Surrogate-model predictions

Compound	Space group	Case	Functional	Remark	Result
gallium nitride	-	P_Ga–Fe_Ga center	ML-HSE	-	binding energy (positive if they attract) (Fe_Ga(-1) + P_Ga(+2) → Fe_Ga–P_Ga(+1)) 1.17 eV
silicon	-	diffusion of the Ba_Si-V_Si complex, 2+ charge state	surrogate r²SCAN	-	migration barrier 2.81 eV
indium(III) oxide	Ia-3, cubic	interstitial Hf (Hf_i) diffusion, bixbyite, 2+ charge state	ML-estimated r²SCAN	-	migration barrier 1.9 eV
YAG	Ia-3d, cubic	interstitial Pd (Pd_i) diffusion, garnet, neutral charge state	estimated r²SCAN	-	migration barrier 0.57 eV
SnO	P4/nmm	Ti migration by the interstitial mechanism, tetragonal, charge +4	surrogate r²SCAN	-	migration barrier 1.07 eV
3C-silicon carbide	F-43m, cubic	H_i–Ba_C center	surrogate HSE	-	binding energy (positive if they attract) (Ba_C(0) + H_i(-1) → Ba_C–H_i(-1)) 1.89 eV
MgO	Fm-3m	Cu migration by the interstitial mechanism, rock-salt, charge +2	surrogate HSE	-	migration barrier 0.67 eV
monoclinic hafnia	-	La_Hf–As_O center	estimated HSE	-	binding energy (positive if they attract) (Fermi level at the conduction band's bottom) -0.03 eV
HfZrO4	Pc	Ti on Hf's site next to interstitial Fe, an ordered alloy	ML-predicted HSE	-	binding energy (positive if they attract) (Fermi level at mid-gap) 0.35 eV
α-quartz silica	-	Si_O–Li_Si center	estimated HSE	shallow levels aren't counted	transition level above valence band (-2/-3) 6.74 eV
monoclinic ZrO2	P21/c	Ti on Zr's site next to interstitial Li	ML-estimated HSE	shallow levels aren't counted	transition level above valence band (0/-1) 4.93 eV
aluminum nitride	-	Cr_i–As_N center	ML-estimated HSE	-	binding energy (positive if they attract) (between neutral defects) 0.54 eV
beta-silicon nitride	P63/m, hexagonal	P_Si–In_Si center	ML-HSE	-	binding energy (positive if they attract) (Fermi level at mid-gap) 0.8 eV
2H-molybdenum disulphide	-	H_i–Ga_Mo center	ML-estimated HSE	-	binding energy (positive if they attract) (Ga_Mo(-2) + H_i(+1) → Ga_Mo–H_i(-1)) 1.37 eV
diamond-cubic Ge	Fd-3m	F on Ge's site next to a vacancy of Ge	ML-estimated HSE	-	binding energy (positive if they attract) (F_Ge(+1) + v_Ge(-2) → F_Ge–v_Ge(-1)) 3.3 eV
IGZO	P2/m, monoclinic	Si_Ga–Mg_Ga center, an ordered alloy	ML-HSE	-	binding energy (positive if they attract) (Mg_Ga(-1) + Si_Ga(+1) → Mg_Ga–Si_Ga(0)) 0.5 eV
2H-tungsten disulfide	P63/mmc, hexagonal	V_W–Si_W center	ML-predicted HSE	shallow levels aren't counted	transition level above valence band (-1/-2) 0.64 eV
monoclinic gallium(III) oxide	-	Ti_Ga–Sr_Ga center	ML-estimated HSE	-	binding energy (positive if they attract) (Sr_Ga(-1) + Ti_Ga(0) → Sr_Ga–Ti_Ga(-1)) 0.02 eV
calcium fluoride	Fm-3m, cubic	F_i–S_F center	ML-HSE	-	binding energy (positive if they attract) (between neutral defects) 3.94 eV
yttria	Ia-3, cubic	interstitial B (B_i) diffusion, bixbyite, 1- charge state	surrogate r²SCAN	-	migration barrier 1.75 eV
rhombohedral perovskite LAO	-	V_Al–Lu_Al center	ML-HSE	shallow levels aren't counted	transition level above valence band (0/-1) 1.11 eV
α-aluminum oxide	R-3c, rhombohedral	Sc_Al–Mg_Al center	estimated HSE	-	binding energy (positive if they attract) (between neutral defects) 0.24 eV
CuAu-I ordered InGaAs2	P-4m2	Zr on Ga's site next to a vacancy of In, an ordered alloy	ML-HSE	-	binding energy (positive if they attract) (Fermi level at mid-gap) 0.62 eV
yttrium fluoride	Pnma, orthorhombic	interstitial Ga (Ga_i) diffusion, orthorhombic, 3+ charge state	surrogate r²SCAN	-	migration barrier 1.56 eV
Si2N2O	Cmc21	Be on Si's site next to Lu on Si's site	ML-HSE	-	binding energy (positive if they attract) (Fermi level at mid-gap) -1.16 eV
zinc-blende boron nitride	-	K_i–H_i center	surrogate HSE	-	binding energy (positive if they attract) (H_i(-1) + K_i(+1) → H_i–K_i(0)) 1.52 eV
hexagonal La2O3	P-3m1	C on La's site next to interstitial F	estimated HSE	shallow levels aren't counted	transition level above valence band (+3/+2) 0.3 eV
rutile germania	P42/mnm, tetragonal	Zr_Ge–P_O center	ML-HSE	shallow levels aren't counted	transition level above valence band (+1/0) 1.67 eV
gallium phosphide	-	Li_i–C_i center	ML-estimated HSE	-	binding energy (positive if they attract) (C_i(-2) + Li_i(+1) → C_i–Li_i(-1)) 1.54 eV
hafnon (hafnium silicate)	-	V_O–C_O center	estimated HSE	-	binding energy (positive if they attract) (C_O(0) + v_O(+2) → C_O–v_O(+2)) 1.27 eV
tetragonal STO	I4/mcm, tetragonal	Ta_Ti–Re_Sr center	ML-HSE	shallow levels aren't counted	transition level below conduction band (+4/+3) 1.61 eV
zirconium silicate	I41/amd, tetragonal	V_Zr–In_Si center	surrogate HSE	shallow levels aren't counted	transition level above valence band (-1/-3) 2.01 eV